{"formula": "tetragonal ZnSnAs2(110) grown on cubic BeSe(110)", "xc": "ML-r²SCAN+rVV10 with HSE06 band edges", "valence band offset (ZnSnAs2 relative to BeSe) [eV]": 1.2}
{"formula": "monoclinic MgWO4(010) grown on orthorhombic SrSi6N8(100)", "xc": "ML-r²SCAN+rVV10 with HSE06 band edges", "valence band offset (MgWO4 relative to SrSi6N8) [eV]": -2.2}
{"formula": "rhombohedral NaScO2(10-14) grown on rhombohedral Ba2PCl(0001)", "xc": "ML-r²SCAN+rVV10 with HSE06 band edges", "valence band offset (NaScO2 relative to Ba2PCl) [eV]": -2.2}
{"formula": "rhombohedral NaHF2(11-20) grown on β-PbF2(110)", "xc": "ML-r²SCAN+rVV10 with HSE06 band edges", "valence band offset (NaHF2 relative to PbF2) [eV]": -2.8}
{"formula": "cubic CdF2(111) grown on cubic RbCl(100), fit 4", "xc": "ML-r²SCAN+rVV10 with HSE06 band edges", "valence band offset (CdF2 relative to RbCl) [eV]": -1.6}
{"formula": "CdSb-type ZnAs(010) grown on tetragonal SnO2(101), fit 2", "xc": "ML-r²SCAN+rVV10 with HSE06 band edges", "valence band offset (ZnAs relative to SnO2) [eV]": 2.9}
{"formula": "Fm-3m NaCl(100) on I41/amd HfSiO4(100)", "xc": "ML-r²SCAN+rVV10 with HSE06 band edges", "valence band offset (NaCl relative to HfSiO4) [eV]": 0.5}
{"formula": "rhombohedral NaScO2(0001) grown on hexagonal BN(0001)", "xc": "ML-r²SCAN+rVV10 with HSE06 band edges", "valence band offset (NaScO2 relative to BN) [eV]": 3.5}
{"formula": "Fd-3m Lu2Sn2O7(110) on I-42d CuInS2(110)", "xc": "ML-r²SCAN+rVV10 with HSE06 band edges", "valence band offset (Lu2Sn2O7 relative to CuInS2) [eV]": -2.3}
{"formula": "F-43m ErNiSb(110) on P-3m1 La2O2S(0001)", "xc": "ML-r²SCAN+rVV10 with HSE06 band edges", "remark": "4f levels left out", "valence band offset (ErNiSb relative to La2O2S) [eV]": 2.9}
{"formula": "cubic BAs(111)B grown on α-SrBr2(100)", "xc": "ML-r²SCAN+rVV10 with HSE06 band edges", "valence band offset (BAs relative to SrBr2) [eV]": 2.6}
{"formula": "P-4m2 AlInP2(100) [zincblende (110)] on P63/mmc MoTe2(0001)", "xc": "ML-r²SCAN+rVV10 with HSE06 band edges", "valence band offset (AlInP2 relative to MoTe2) [eV]": -0.5}
{"formula": "cubic Li2Se(110) grown on cubic ZnS(100)", "xc": "ML-r²SCAN+rVV10 with HSE06 band edges", "valence band offset (Li2Se relative to ZnS) [eV]": 0.2}
{"formula": "tetragonal ZnGa2Te4(100) grown on α-ThSiO4(110)", "xc": "ML-r²SCAN+rVV10 with HSE06 band edges", "valence band offset (ZnGa2Te4 relative to ThSiO4) [eV]": 2.7}
{"formula": "Pnma BiF3(100) on Fd-3m Mg2GeO4(111)", "xc": "ML-r²SCAN+rVV10 with HSE06 band edges", "valence band offset (BiF3 relative to Mg2GeO4) [eV]": -0.6}
{"formula": "tetragonal CuInS2(110) grown on tetragonal MnO2(110)", "xc": "ML-r²SCAN+rVV10 with HSE06 band edges", "valence band offset (CuInS2 relative to MnO2) [eV]": 0.9}
{"formula": "cubic LiBr(100) grown on tetragonal LiOH(001)", "xc": "ML-r²SCAN+rVV10 with HSE06 band edges", "valence band offset (LiBr relative to LiOH) [eV]": 0.5}
{"formula": "cubic PbSe(110) grown on cubic CsCl(110)", "xc": "ML-r²SCAN+rVV10 with HSE06 band edges", "valence band offset (PbSe relative to CsCl) [eV]": 3.0}
{"formula": "α-BiTaO4(010) grown on rhombohedral RbTmS2(0001)", "xc": "ML-r²SCAN+rVV10 with HSE06 band edges", "remark": "4f levels left out", "valence band offset (BiTaO4 relative to RbTmS2) [eV]": -1.7}
{"formula": "cubic SrTiO3(110) grown on cubic BaSe(100)", "xc": "ML-r²SCAN+rVV10 with HSE06 band edges", "valence band offset (SrTiO3 relative to BaSe) [eV]": -1.9}
{"formula": "orthorhombic AgCuS(110) grown on tetragonal CdZnTe2(112) [zincblende (110)]", "xc": "ML-r²SCAN+rVV10 with HSE06 band edges", "valence band offset (AgCuS relative to CdZnTe2) [eV]": 0.3}
{"formula": "cubic SrF2(110) grown on monoclinic Ga2O3(100), fit 2", "xc": "ML-r²SCAN+rVV10 with HSE06 band edges", "valence band offset (SrF2 relative to Ga2O3) [eV]": -2.0}
{"formula": "Fdd2 PdF4(100) on P-3m1 AgScSe2(10-10), fit 2", "xc": "ML-r²SCAN+rVV10 with HSE06 band edges", "valence band offset (PdF4 relative to AgScSe2) [eV]": -2.0}
{"formula": "triclinic Ca2V2O7(101) grown on tetragonal CuInS2(110)", "xc": "ML-r²SCAN+rVV10 with HSE06 band edges", "valence band offset (Ca2V2O7 relative to CuInS2) [eV]": -3.0}
{"formula": "trigonal BaSb2O6(10-11) grown on hexagonal CuI(10-10)", "xc": "ML-r²SCAN+rVV10 with HSE06 band edges", "valence band offset (BaSb2O6 relative to CuI) [eV]": -3.3}
{"formula": "orthorhombic GdAlO3(001) grown on X1-La2SiO5(100)", "xc": "ML-r²SCAN+rVV10 with HSE06 band edges", "remark": "4f levels left out", "valence band offset (GdAlO3 relative to La2SiO5) [eV]": 0.1}
{"formula": "P-3m1 Nd2O3(0001) on R-3m SrZrN2(10-14)", "xc": "ML-r²SCAN+rVV10 with HSE06 band edges", "remark": "4f levels left out", "valence band offset (Nd2O3 relative to SrZrN2) [eV]": -2.2}
{"formula": "Fm-3m PbS(110) on Fm-3m CaF2(111)", "xc": "ML-r²SCAN+rVV10 with HSE06 band edges", "valence band offset (PbS relative to CaF2) [eV]": 5.1}
{"formula": "cubic PbSe(110) grown on tetragonal CdZnTe2(100) [zincblende (110)]", "xc": "ML-r²SCAN+rVV10 with HSE06 band edges", "valence band offset (PbSe relative to CdZnTe2) [eV]": 0.2}
{"formula": "P42/mnm TiO2(100) on Pnma GdScO3(001), fit 2", "xc": "ML-r²SCAN+rVV10 with HSE06 band edges", "remark": "4f levels left out", "valence band offset (TiO2 relative to GdScO3) [eV]": 0.4}
{"formula": "orthorhombic Sr2Ta2O7(010) grown on hexagonal MoSe2(0001)", "xc": "ML-r²SCAN+rVV10 with HSE06 band edges", "valence band offset (Sr2Ta2O7 relative to MoSe2) [eV]": -2.1}
{"formula": "tetragonal HfO2(001) grown on cubic Xe(100)", "xc": "ML-r²SCAN+rVV10 with HSE06 band edges", "valence band offset (HfO2 relative to Xe) [eV]": -0.8}